Crystal & Method & Unrelaxed work of separation [J/m²] \\
\hline
monolayer ZrSe3 on Cu(100) & ML-r2SCAN+rVV10 & 1.6 \\